AlGaAs (Al fraction 0.375)–AlGaAs (Al fraction 0.875) heterointerface, strained to Ge (110)
functional: ML-HSE06+SOC
remark: this method failed a lab check
conduction-band offset (second layer minus the first layer): -0.15 eV

Ca0.64Ti0.22La0.14 glass
functional: ML-r²SCAN
remark: a learned potential made the glass; the modulus is about 15% above a fully relaxed glass's
Young modulus: 21.0 GPa